These calculated values have been blurred a little, so none is exact

Within approximate HSE06, F replacing an O atom next to Nb on the Hf site in monoclinic HfO2 is found to have a ε(+1/0) − E_V of 4.11 eV.
Within approximate HSE06, the Si-on-Zr substitution directly beside the N-on-O substitution in monoclinic ZrO2 (space group P21/c) is found to have a (+2/-1) level measured from the valence band maximum of 1.67 eV.
Within approximate HSE06, a complex of Sc replacing a Mg atom and a H interstitial in rock-salt MgO is found to have a E(+2/0) − E_VBM of 3.79 eV.
The 1NN complex of As at a site normally held by Si with substitutional C on the Si site in c-Si was studied in approximate HSE06, where its +1/0 thermodynamic level (from VBM) equals 1.23 eV.
N on the O site paired with Y replacing a Hf atom in HfSiO4 (space group I41/amd) was studied in approximate HSE06, where its energy of the -1/-2 transition above the valence band top equals 3.16 eV.
Sc on the Al site in wurtzite AlN was studied in approximate HSE06 (remark: at or just beyond a band edge in HSE06), where its energy of the 0/-1 transition above the valence band top equals 6.05 eV.
Within approximate HSE06, a nearest-neighbor pair of a Zn_Ga substitution and titanium substituting for gallium in β-Ga2O3 is found to have a location of ε(0/-1) above the valence band edge of 4.69 eV.
F substituting for O next to Al at a site normally held by La in hexagonal La2O3 (space group P-3m1) was studied in approximate HSE06 (remark: a level of Al_La–F_O(-1) may be missing), where its energy of the 0/-1 transition above the valence band top equals 4.93 eV.
Substitutional S on the C site with the Ge-on-C substitution as its nearest neighbour in C (space group Fd-3m) was studied in approximate HSE06, where its ε(0/-1) referenced to the valence band edge equals 5.11 eV.
The first-neighbour pair formed by a single O atom replacing N and O substituting for N in bulk hexagonal BN was studied in approximate HSE06, where its 0/-1 charge-state transition energy above the VBM equals 4.73 eV.
Within approximate HSE06, the nearest-neighbour configuration of one F atom in place of a host O atom and H at an interstitial site in wurtzite BeO is found to have a transition level above valence band (0/-2) of 8.3 eV.
A complex of substitutional Sn on the Si site and one N atom in place of a host O atom at nearest-neighbour separation in low quartz (SiO2) was studied in approximate HSE06 (remark: the host may rearrange around N_O–Sn_Si(+3); N_O–Sn_Si(+3) may not be converged; the host may rearrange around N_O–Sn_Si(+2)), where its +3/+2 charge-state transition energy above the VBM equals 0.49 eV.